Predictions of a model fitted to DFT for real and hypothetical materials (not simulated directly).

[ML-r2SCAN+rVV10] monoclinic La5SrTe6 [C2/m] (remark: probably metallic, and in good metals electrons carry most of the heat): minimum lattice thermal conductivity = 0.42 W/m·K
[ML-r2SCAN] monoclinic Bi2FLiS3 [P2_1/m]: minimum lattice thermal conductivity = 0.51 W/m·K